Estimates, from a fitted model

Columns: ML-estimated static permittivity; ML-estimated coefficient of thermal conductivity [W/(m K)]; ML-estimated formation enthalpy [eV/atom]; ML-estimated volume modulus [GPa]; ML-estimated nanoindentation hardness [GPa]
SrGe2PbO6 (space group Cmcm) is 14.7, 1.66, -2.1, 80, 5.7